# Neural-network predictions for real and hypothetical materials (not calculations)

* tetragonal La<sub>4</sub>Ni<sub>3</sub>Sb<sub>8</sub> [P-4m2]: ML-r2SCAN+rVV10 predicted energy band gap 0.00 eV
* triclinic Sr<sub>2</sub>LuMn<sub>2</sub>FeO<sub>9</sub> [P-1]: ML-r2SCAN+U predicted energy band gap 1.08 eV
* triclinic Y<sub>16</sub>Bi<sub>15</sub>MnO<sub>48</sub> [P1]: ML-DFT (r2SCAN) predicted energy band gap 1.64 eV
* tetragonal ScCu<sub>2</sub>Zr<sub>5</sub> [I4/mmm]: ML-DFT (r2SCAN) predicted energy band gap 0.00 eV
* monoclinic Ag<sub>7</sub>NbS<sub>6</sub> [Pc]: ML-r2SCAN+rVV10 predicted energy band gap 1.04 eV
* tetragonal YMg<sub>4</sub>Ag<sub>2</sub> [P4<sub>2</sub>/mnm]: ML-DFT (r2SCAN) predicted energy band gap 0.00 eV
* Zr3Al2O [P4/mbm]: ML-DFT (r2SCAN) predicted energy band gap 0.00 eV
* Al3GaC2O12 [C2/m]: ML-r2SCAN+rVV10 predicted energy band gap 3.93 eV
* rhombohedral BaAlC [R-3m]: ML-r2SCAN+rVV10 predicted energy band gap 0.00 eV
* orthorhombic C<sub>30</sub>H<sub>32</sub>N<sub>6</sub>O<sub>2</sub> [Cmcm]: ML-DFT (r2SCAN) predicted energy band gap 1.38 eV
* orthorhombic Sr<sub>3</sub>GeBr<sub>2</sub> [Immm]: ML-r2SCAN+rVV10 predicted energy band gap 0.12 eV
* tetragonal Cr<sub>2</sub>MnNi<sub>9</sub> [P4/mmm]: ML-DFT (r2SCAN) predicted energy band gap 0.00 eV
* triclinic MnInF<sub>6</sub> [P-1]: ML-r2SCAN+U predicted energy band gap 1.46 eV
* trigonal KHf<sub>2</sub>InSe<sub>6</sub> [P-31m]: ML-DFT (r2SCAN) predicted energy band gap 1.38 eV
* monoclinic Mg<sub>6</sub>ScHf<sub>5</sub>N<sub>12</sub> [P2/m]: ML-DFT (r2SCAN) predicted energy band gap 0.00 eV
* tetragonal Sc<sub>2</sub>Zn<sub>2</sub>Sn [P4/mbm]: ML-DFT (r2SCAN) predicted energy band gap 0.00 eV